Estimates from a network trained on simulations for real and hypothetical materials:

## Fe2 La1 Nb2 O12 Sr3 (#1)
ML-HSE06 results
predicted electronic band gap: 0.9 eV

## Ti$_4$O$_6$(OH)$_4$·H$_2$O (#15)
ML-DD-r2SCANH with spin-orbit coupling results
predicted electronic band gap: 5.3 eV

## Na5(CN2)2(N3) (I4/mmm)
ML-HSE06 results
predicted electronic band gap: 4.1 eV

## Mg3 N3 Nb1 O1 (#31)
ML-HSE06 results
predicted electronic band gap: 4.1 eV

## Li1 Mg1 O4 Tb1 Zn1 (#119)
ML-HSE06 results
remark: 4f levels left out
predicted electronic band gap: 4.1 eV

## Pt2 Sb1 (#139)
ML-HSE06 results
predicted electronic band gap: 0.0 eV

## C$_8$H$_{19}$ClGaN (#2)
ML-HSE06 results
predicted electronic band gap: 6.1 eV

## Ca4 Hf1 O12 Ti3 (#65)
ML-HSE06 results
predicted electronic band gap: 3.8 eV

## Be2 Cs1 F8 K3 (#164)
ML-HSE06 results
predicted electronic band gap: 9.0 eV

## Li6 S23 Sb14 Te3 (#26)
ML-GW (G₀W₀@r2SCAN) results
predicted electronic band gap: 1.5 eV

## KMn2HS2 (P4/mmm)
ML-HSE06 results
predicted electronic band gap: 2.7 eV

## F6 Sn1 Zn2 (#162)
ML-HSE06 results
predicted electronic band gap: 4.6 eV

## Ba3 Co3 Cr2 O19 Pd3 Y3 (#8)
ML-HSE06 results
predicted electronic band gap: 0.4 eV

## As1 O1 Rb3 S2 Se1 (#14)
ML-GW (G₀W₀@r2SCAN) results
predicted electronic band gap: 4.7 eV

## K2 Se4 Zn1 Zr1 (#31)
ML-HSE06 results
predicted electronic band gap: 2.8 eV

## Ca7 O2 Sn3 (#65)
ML-HSE06 results
predicted electronic band gap: 0.0 eV

## Hg2I3Br (C2/m)
ML-HSE06 results
predicted electronic band gap: 2.7 eV

## Ag7 Ba1 F48 Fe1 Mo7 (#8)
ML-HSE06 results
predicted electronic band gap: 1.3 eV

## Pt1 S1 Te1 (#74)
ML-HSE06 results
predicted electronic band gap: 0.2 eV

## C9H3Pd2FO6 (C2/c)
ML-HSE06 results
predicted electronic band gap: 3.1 eV

## Si1 W1 (#63)
ML-HSE06 results
predicted electronic band gap: 0.0 eV

## As4 Ga3 Na1 Zn1 (#23)
ML-HSE06 results
predicted electronic band gap: 0.9 eV

## C$_8$H$_{18}$N$_2$O$_4$ (#12)
ML-HSE06 results
predicted electronic band gap: 6.7 eV

## Cd2 Mg1 S1 Te2 (#36)
ML-HSE06 results
predicted electronic band gap: 2.2 eV